# Machine-learning estimates (not simulated directly)

compound, space group, case, theory, VBM depth below vacuum [eV]
RbNbO3, "R-3, No. 148", "(10-14) face, from the bulk band edges", ML-HSE06 hybrid DFT, 7.02
MgFe4O7, "P6_3/m, No. 176", "(10-10) face, from the bulk band edges", ML-HSE06 hybrid DFT, 7.08
BiAuO2, "C2/c, No. 15", "(010) face, from the bulk band edges", ML-r2SCAN meta-GGA, 4.43
AuSn, "P2_13, No. 198", "(100) face, from the bulk band edges", ML-HSE06 hybrid DFT, 4.94